Neural-network predictions (not calculations).

Calculations on LuInFe3F18 [C2, no. 5] with ML-r²SCAN+U shifted to the HSE06 gap yield an E_onset (direct absorption, α = 1/μm) of 2.91 eV.